# Output of a DFT surrogate

According to ML-r2SCAN+rVV10, C16H28N2O16S2 (space group P-1, no. 2) has a formation energy of -0.64 eV/atom.

According to ML-HSE06 with spin–orbit coupling, the interface of AlAs0.1875P0.8125 with In0.6875Al0.3125As0.0625P0.9375, coherently strained to (001)-oriented GaAs (remark: this method failed a lab check) has an electron barrier from the first layer into the second of 0.47 eV.